Estimates, from a fitted model

For each compound: ML-estimated total thermal conductivity [W/(m K)]; ML-estimated energy of formation [eV/atom]
thallium manganese bromide (TlMn2Br5) is 0.69, -1.13
PbS2F6 is 0.8, -1.82
Cu6Ge5S11 is 2.7, -0.41
La1.2Gd0.8O3 is 2.1, -3.77
intermetallic GdZn4Cr2 is 13, -0.21
MgSi0.9Ge0.1N2Yb0.02O0.03 is 15, -1.37
PrB3Hg4O10 is 1.4, -1.86
Mn3Ge2Se6 is 2.7, -0.60
NaSe2NO4F2 is 1.0, -1.07
Ag0.05Na3.95Ge2Te5 is 0.61, -0.67
Gd0.9Sm0.1BO3 is 4.0, -3.39
cubic intermetallic HfNiPd [F-43m] is 13, -0.64
calcium zirconium telluride (Ca3Zr2Te7) is 0.9, -1.41
SnRb4HAsF14 is 1.0, -2.71
SiNF is 21, -2.20
NdRbSeO is 2.1, -2.50
N0.5Si0.5 is 100, -1.19
copper magnesium telluride (CuMgTe2) is 7.7, -0.53
CdHgSeBr is 0.61, -0.56
As2F3Hg3Tl is 0.69, -1.01
Pr2.1Gd0.9AlN0.924O0.14 is 9, -1.01
Cu3NbS3.84Se0.16 is 3.6, -0.71
Cd0.92Be0.08Te is 2.1, -0.49
SrI1.96Cl0.04 is 0.9, -1.98